# Predictions of a model fitted to DFT for known or invented materials (not first-principles results)

[ML-DFT-r2SCAN] CaGa2(SeO3)4 [P-1]: hole mass = 7 m_e
[ML-DFT-HSE06] CaNi2PN [Fmm2]: formation energy = -0.7 eV per atom
[ML-r2SCAN+rVV10] PdS2 monolayer on a Nb2CS2 electrode: unrelaxed work of separation = 0.3 J/m²
[ML-r2SCAN with HSE06 band edges] LiAlGe2Se4 [P2_1/c], Mg-on-Li substitution (Mg_Li), defect formation energy minimized over growth conditions (remark: further charges may be stable): formation energy with Fermi level in mid gap = 0.6 eV
[ML-DFT-PBEsol] HfAu4Al8 [I4/mmm]: resistivity at 300 K = 25 μΩ cm
[ML-DFT-r2SCAN] Sn3As4 (11-20) [P6_3/m], from the bulk band edges: ionization potential = 5.0 eV
[ML-r2SCAN with HSE06's shift] amorphous Te28Ge10S62 (remark: a learned potential made the glass; this method failed a lab check): estimated Tauc gap = 1.2 eV
[ML-DFT-HSE06] amorphous S11Ga14Ge6Se19Te50 (remark: a learned potential made the glass): estimated gap without tail states = 1.4 eV